{"compound": "a-SiO2/a-HfO2 heterostructure with a ternary oxide interlayer of 75 cation% Nd and 25 cation% W", "method": "ML-r2SCAN", "remark": "a learned potential made the glass; this method failed a lab check; the HfO2 is largely crystalline", "threshold shift [V]": -0.427}
{"compound": "film of hexagonal MoS2(0001) on AgCl(110)", "method": "ML-r2SCAN+rVV10 with HSE06 band edges", "valence offset (film less substrate) [eV]": 0.38}
{"compound": "InxGa1−xAs (x = 0.6875)/HgxCd1−xS (x = 0.125) heterojunction on InP(110)", "method": "ML-HSE06 + spin-orbit coupling", "remark": "this method failed a lab check", "electron barrier from the first layer into the second [eV]": 0.01}
{"compound": "Ga3Fe gate on amorphous HfO2", "method": "ML-r2SCAN", "remark": "a learned potential made the glass; this method failed a lab check", "effective work function [eV]": 3.81}
{"compound": "Bi–Zn–Sn–La–O glass (27.6 at.% Bi, 9.1 at.% Zn, 3.3 at.% Sn, 1.2 at.% La and 58.8 at.% O)", "method": "ML-r2SCAN+rVV10", "remark": "a learned potential made the glass", "Young's modulus [GPa]": 50.8}
{"compound": "Fm-3m Ag(111) on R-3m TlErS2(0001)", "method": "ML-r2SCAN+rVV10", "remark": "this method failed a lab check", "work of separation [J/m²]": 0.44}
{"compound": "Ta3Ge", "space_group": "Pm-3n, cubic", "system": "(211) surface", "method": "ML-r2SCAN+rVV10", "surface energy [J/m²]": 2.42}
{"compound": "Be13C5N2", "space_group": "Cm, monoclinic", "system": "(010) surface", "method": "ML-r2SCAN", "surface energy [J/m²]": 2.02}
{"compound": "YGa3S6", "space_group": "R-3, rhombohedral", "method": "ML-HSE06+D3", "static dielectric constant": 17.0}
{"compound": "Sr12MgNi5", "space_group": "Immm, orthorhombic", "method": "ML-r2SCAN", "estimated band gap [eV]": 0.00}
{"compound": "RbLiTe", "space_group": "Cmce, orthorhombic", "method": "ML-r2SCAN", "remark": "without LO-TO splitting", "highest zone-center phonon frequency [cm⁻¹]": 368}
{"compound": "NdSe(100) on a NaBr(100) substrate", "method": "ML-r2SCAN+rVV10 with HSE06 band edges", "remark": "this method failed a lab check; 4f levels left out", "electron barrier [eV]": 0.55}
{"compound": "SiGeO3", "space_group": "R-3, rhombohedral", "method": "ML-r2SCAN", "mean electron effective mass [electron masses]": 1.27}
{"compound": "MgZrO3", "space_group": "R-3, rhombohedral", "method": "ML-HSE06", "remark": "without LO-TO splitting", "highest zone-center phonon frequency [cm⁻¹]": 688}
{"compound": "Hf3SeBr7", "space_group": "P-3m1, trigonal", "method": "ML-r2SCAN+rVV10", "estimated band gap [eV]": 0.12}
{"compound": "Cu2CdGeTe4(001)/Ti3AlN(100) interface", "method": "ML-r2SCAN+rVV10", "remark": "this method failed a lab check", "work of separation [J/m²]": 1.96}